- orthorhombic MoCaSr₂O₆ in Pmmn: ML-r2SCAN and HSE06 ion-clamped dielectric constant 4.00
- cubic Pb₁₅KSe₁₆ in Im-3m: ML-HSE06+D3 formation enthalpy -0.63 eV atom⁻¹
- Ir(001) on a rock salt-structured NaCl(001) substrate: ML-r2SCAN+rVV10 with HSE06 band edges n-type barrier height 3.17 eV
- melt-quenched amorphous Te₃₆In₃₄Ge₁₈S₁₂: ML-r2SCAN with HSE06's shift (remark: a learned potential made the glass; this method failed a lab check) estimated Tauc band gap 0.50 eV
- ErAu on c-BN(110): ML-r2SCAN with HSE06 band edges (remark: this method failed a lab check; 4f levels left out) n-type barrier height 2.70 eV
- chalcopyrite ZnSiSb₂, Sb self-interstitial: ML-r2SCAN with HSE06 band edges (remark: further charges may be stable) charge-state transition level (0/-) referenced to the VBM 0.58 eV
- ZnPdTeO6 in P42nm: ML-r²SCAN formation enthalpy -0.99 eV atom⁻¹
- CaSb4O11 in P6322, (10-11) surface, from the bulk band edges: ML-r²SCAN ionisation energy 7.59 eV